# Values estimated by a neural network for real and hypothetical materials (not calculations)

Compound  Space group  Method  Result
Ba2La2Ni3B5  C2/m, No. 12  ML-r2SCAN  unscreened plasma frequency 2.24 eV
HgSnBi2  P4/mmm  ML-r2SCAN  unscreened plasma frequency 8.26 eV
La6Al6In3Ni16Mo  P4/m, No. 83  ML-r2SCAN  unscreened plasma frequency 2.45 eV
NbMoSi2Sb2  P4mm, No. 99  ML-r2SCAN  unscreened plasma frequency 2.84 eV
BiTl2Cu  R3m, No. 160  ML-r2SCAN  unscreened plasma frequency 4.76 eV
Ca2Ac3Al3Ge2  I4mm, No. 107  ML-r2SCAN  unscreened plasma frequency 1.90 eV
RhMnZn5  P4/mmm, No. 123  ML-r2SCAN  unscreened plasma frequency 4.52 eV
Nb3N2  P21/m, No. 11  ML-r2SCAN, from the Fermi surface  mean plasma energy ħω_p 3.50 eV
Ta4Nb3Mo2  P-1  ML-r2SCAN  unscreened plasma frequency 6.19 eV
NbV6Y5  Cmmm, No. 65  ML-r2SCAN  unscreened plasma frequency 1.82 eV
Ca3La6Lu12Ge9O8  I4/mmm  ML-r2SCAN  unscreened plasma frequency 2.16 eV
Ti2Pd5Pt5  C2/m  ML-r2SCAN  unscreened plasma frequency 3.21 eV